* As (space group R-3m), dilute-limit Rh incorporation: ML-r2SCAN+rVV10 solution energy relative to the elemental solute 0.00 eV
* CaGa2As2 (calcium gallium arsenide) (space group R-3m), point defect H_i: ML-DD-RSH-CAM (remark: further charges may be stable) (0/−) acceptor level above the valence band 0.00 eV
* LiScGeZrS6 (space group C2): ML-r2SCAN+rVV10 bulk elastic modulus 36.0 GPa
* Ca7BiCu4In4O24 (space group P-4): ML-r2SCAN+U predicted E_gap 0.00 eV
* Cs3Cu3Os4Au3 (space group P-3), (0001) surface: ML-r²SCAN surface formation energy 0.14 J/m2
* amorphous Si96Co4 oxide: ML-r²SCAN (remark: a learned potential made the glass) DC dielectric constant 3.85
* Y3InN4 (space group Cmcm): ML-HSE06 with spin-orbit coupling where it matters, over all directions electron band mass 0.31 m_0
* PdHfF6 (palladium hafnium fluoride) (space group C2/m): ML-r2SCAN+U+rVV10 effective mass of a hole (m*_h) 14.6 m_0
* Mn3Co4Ge (manganese cobalt germanide) (space group I4/mmm): ML-r²SCAN room-temperature resistivity 34.3 micro-ohm cm
* P2TeS6 (space group R3), point defect Zn_S: ML-HSE06 (remark: further charges may be stable) (+/0) donor level above the valence band 0.94 eV
* Ag2Cu4F9 (silver copper fluoride) (space group P-1): ML-r2SCAN+U+rVV10 and HSE06 high-frequency relative permittivity 3.41
* a-Se34Ti58Zn8: ML-r2SCAN with HSE06's shift (remark: a learned potential made the glass; this method failed a lab check) predicted Tauc gap 2.72 eV
* a-S37Sn14Te49: ML-r2SCAN+rVV10 (remark: a learned potential made the glass) mass density ρ_m 4.78 g/cm³
* SrNdNi6 (space group R3m): ML-r²SCAN enthalpy of formation -0.11 eV per atom
* Pd(111) on monoclinic tungsten trioxide-type WO3(−101): ML-r2SCAN+rVV10 with HSE06 band edges Schottky barrier to the conduction band 0.11 eV
* RbBe2B3O7 (space group C2/c), (001)-oriented surface, from the bulk band edges: ML-r²SCAN IP 6.42 eV